Crystal, Symmetry, Case, Functional, Remark, Result
Cu4HfO4, Pcca, -, ML-r²SCAN and PBEsol+U, -, electronic permittivity 7.0
VWTe4, Cm, -, ML-DFT (r2SCAN), -, shear modulus 20 GPa
a-Y2S3, -, -, ML-DFT (r2SCAN), a learned potential made the glass, static dielectric constant 18
Mn3Fe8GaO16, C2/c, -, ML-r²SCAN+U, -, electron effective mass 4 m_e
"amorphous tin-silicon-tellurium (4 at.% Sn, 9 at.% Si and 87 at.% Te)", -, -, ML-r²SCAN+rVV10, a learned potential made the glass, formation energy 0.1 eV/atom
NaMgSiB3, P-3m1, -, ML-DFT (r2SCAN), -, formation energy -0.1 eV/atom
orthorhombic Ba2ZnSb2(010)/tetragonal Ba2CaWO6(112) junction, -, -, ML-r²SCAN+rVV10 with HSE06 band edges, -, valence offset (film less substrate) 3.7 eV
(350) ThAuHf2 surface, Cmcm, -, an ML model of the study of adsorption in HSE06+D4 (starting from r²SCAN's structures), -, adsorption energy of COOH by HSE06+D4 -3.2 eV
Ca3MoO6, R-3, "Ca monovacancy (V(Ca)), at the allowed chemical potentials that minimize its formation energy", ML-r²SCAN with HSE06 band edges, further charges may be stable, formation energy with Fermi level in mid gap 2.7 eV
"amorphous titanium-tellurium-selenium (21 at.% Ti, 38 at.% Te and 41 at.% Se)", -, -, ML-r²SCAN+rVV10, a learned potential made the glass, density 4.9 g/cm³
Tc3Mn3GaGe2, P-62m, -, ML-DFT (r2SCAN), -, formation energy -0.2 eV/atom
crystalline Ir3Ru on amorphous HfO2 with 2 O/nm² between them, -, -, ML-DFT (r2SCAN), a learned potential made the glass; this method failed a lab check, effective work function 5.2 eV
SiSnC2, P63mc, B on C's site, "an ML model of the study of a defect (r²SCAN+rVV10, against HSE06's band edges)", further charges may be stable, "defect's formation energy in mid-gap, under the growth that favours it 1.6 eV"
(210) BaCu2Te2 surface, Pnma, from the bulk band edges, ML-DFT (r2SCAN), -, ionization potential 3.9 eV
amorphous Ge90Sr10 oxide, -, -, an ML model of a learned potential, -, density 3.4 g/cm³
TaFe2Te3 homobilayer, -, -, ML-r²SCAN+rVV10, this method failed a lab check, work of separation 0.34 J/m²